{"formula": "Ti3GaN2", "sg": "P63/mmc", "xc": "ML-DFT-r2SCAN", "max. plasma freq. [eV]": 3.0}